Machine-learning estimates, not calculations

surrogate r²SCAN+rVV10 predicts that a film of ZrTe3(10-1) on LaRu2(100) has a work per unit area to separate the interface into two free surfaces of 2.59 J/m2.